# Values estimated by a neural network for known or invented materials (not calculations)

Within ML-GGA-PBEsol, Sr3Ta2Cu4P7 (space group C2/c) is found to have a phonon-limited resistivity at 300 K of 89 μΩ cm.